Neural-network predictions

## YbTlBi4PbSe3 in P4mm, #99
ML-r²SCAN+rVV10 results
predicted band gap Eg: 0.00 eV

## Be5CN2 in P-1, #2
ML-DFT-r2SCAN results
elastic shear modulus: 167 GPa

## Ca2Zn5In in Cmcm, (151) surface
ML-DFT-r2SCAN results
surface energy per unit area: 0.89 J/m^2

## Y6Ir2Zn in Immm
ML-DFT-r2SCAN results
elastic shear modulus: 26.8 GPa

## FeRu2Al3 in P4/mmm, #123, interstitial Fe (Fe_i) diffusion, path: the easiest
ML-r²SCAN on a learned potential's paths results
migration energy barrier: 0.77 eV

## LaOI bilayer
ML-r²SCAN+rVV10 results
remark: this method failed a lab check
ideal work of separation: 0.257 J/m^2

## Ga2AlP3 in I-4m2, P vacancy, in the growth that favours it most
ML-r²SCAN+rVV10 with HSE06 band edges results
remark: further charges may be stable
formation energy ΔEf with the Fermi level at the center of the bandgap: 2.87 eV

## Sn2CuAsO4 in P21, #4
ML-DD-RSH-CAM with spin-orbit coupling results
predicted band gap Eg: 2.72 eV

## ZnLaAgTeS2 in P-1, #2
ML-DFT-HSE06 results
predicted band gap Eg: 2.02 eV

## I4/mmm Rb2HgO2(101) on Pm-3m RbMnF3(100)
ML-r²SCAN+rVV10 with HSE06 band edges results
ΔEv (Rb2HgO2 relative to RbMnF3): 0.01 eV

## a-As63Te33In4
ML-r²SCAN+rVV10 results
remark: a learned potential made the glass
mass density: 5.26 g/cm3

## β-(Al0.625Ga0.375)2O3/β-Al0.75In0.25GaO3 heterostructure on β-Al1.25Ga0.75O3(001)
an ML model of a dielectric-dependent hybrid + SOC results
remark: this method failed a lab check
ΔEc (β-Al0.75In0.25GaO3 relative to β-Al1.25Ga0.75O3): -0.81 eV

## CsY2SbO6 in R-3, #148
ML-DFT-r2SCAN results
elastic shear modulus: 25.7 GPa

## c-BN(001) covered by ScIn3
ML-DFT-r2SCAN results
interfacial energy γ: 3.24 J/m^2

## CuMg2IrO6 in P1, (20-1) surface
ML-DFT-r2SCAN results
surface energy per unit area: 1.13 J/m^2

## ZnRu4In11 in P2/m, #10
ML-DFT-r2SCAN results
elastic shear modulus: 48.0 GPa